Rough figures, taken from calculations and perturbed at random

[approximate HSE06] wurtzite GaN, In substituting for Ga beside a C atom occupying a Ga site: association energy for C_Ga(+2) + In_Ga(0) → C_Ga–In_Ga(+2) = 0.18 eV